Estimated by a model fitted to DFT

compound & space group & system & theory & remark & result \\
\hline
Al1 La1 O3 & R3̄c & vanadium interstitial migration, rhombohedral, net charge 0 & ML-estimated r2SCAN & - & migration barrier 1.64 eV \\
Ga1 In1 O4 Zn1 & P2/m & complex formed by the N interstitial and Cd on the Ga site (Nᵢ–Cd_Ga), long-range-ordered alloy & ML-HSE06 & - & binding energy ((Cd_Ga–Nᵢ)⁻¹ from Cd_Ga⁻¹ + Nᵢ⁰, positive if bound) 0.1 eV \\
wurtzite AlN & P63mc & O on N's site next to interstitial Co & ML-estimated HSE06 & - & binding energy (EF at the CBM, positive if bound) 0.9 eV \\
cubic In₂O₃ & - & complex formed by La on the In site and Ga on the In site (La_In–Ga_In) & ML-estimated HSE06 & - & binding energy (EF at midgap, positive if bound) 0.16 eV \\
Al1 As1 & F4̄3m & diffusion of the O_As-V_As complex, zinc-blende, doubly positive & ML-predicted r2SCAN & - & migration barrier 2.39 eV \\
CuAu-I ordered InGaAs2 & P-4m2 & C on As's site next to I on As's site, an ordered alloy & ML-predicted HSE06 & - & binding energy (EF at the CBM, positive if bound) 0.57 eV \\
3C-SiC & - & complex formed by the Li interstitial and the F interstitial (Liᵢ–Fᵢ) & ML-HSE06 & - & binding energy ((Fᵢ–Liᵢ)⁺² from Fᵢ⁺¹ + Liᵢ⁺¹, positive if bound) 0.15 eV \\
rutile (TiO₂) & - & complex formed by the F interstitial and the Cu interstitial (Fᵢ–Cuᵢ) & ML-predicted HSE06 & shallow levels aren't counted & ε(+3/+2) − Ev 0.32 eV \\
ordered Hf₀.₅Zr₀.₅O₂ & Pc & complex formed by a Zr-site vacancy and Zn on the Zr site (V_Zr–Zn_Zr), long-range-ordered alloy & surrogate HSE06 & - & binding energy ((Zn_Zr–V_Zr)⁰ from Zn_Zr⁰ + V_Zr⁰, positive if bound) 1.37 eV \\
zinc-blende InP & - & complex formed by an In-site vacancy and La on the In site (V_In–La_In) & ML-estimated HSE06 & - & binding energy (EF at the CBM, positive if bound) 0.27 eV \\
Ga1 Sb1 & F4̄3m & Ar interstitial migration, zinc-blende, net charge 0 & ML-predicted r2SCAN & - & migration barrier 0.98 eV \\
beta-Ga₂O₃ & - & complex formed by the Mn interstitial and Mo on the Ga site (Mnᵢ–Mo_Ga) & ML-predicted HSE06 & - & binding energy (Fermi level at the host's own trapped hole's level, positive if bound) -2.95 eV \\